Estimates, from a fitted model

# ML-estimated bulk modulus [GPa]; ML-estimated Debye temperature [kelvins]; ML-estimated formation enthalpy per atom [eV per atom]; ML-estimated thermal conductivity [W/(m K)]; ML-estimated modulus of rigidity [GPa]
CaGa2H8 | 16.4 320 -0.13 3.2 11
Zn2B2O5 (space group P-1) | 95 462 -2.3 5.0 41
Dy2Mn2Se7 (space group Fd-3m) | 59 221 -1.3 1.3 24
Mn3In | 70 291 -0.04 6.0 44
Fe0.495Au1.485Br3 | 18.4 114 -0.37 0.78 7.6
SrIr4Si12 | 161 373 -0.47 9 59
Zn4O3 | 128 382 -1.5 4.2 42
In4CaO7 | 155 405 -2.2 5.1 56
Bi2Sr2Ca | 31.1 178 -1.0 1.2 18
K0.9Na1.1MgSi2O6 | 70 553 -2.9 2.2 44
Pd0.94Ir0.06 | 198 275 0.03 53 52
Ge3Li9Na3O22V4 | 63 510 -2.3 2.5 39
Yb4S3 | 62 256 -2.1 2.4 39
ZnS2F | 42.8 313 -1.2 2.1 22
Sm1.9Bi0.1Ir2O7 | 198 388 -2.2 3.2 72
ErAsO4 | 144 440 -2.7 9 62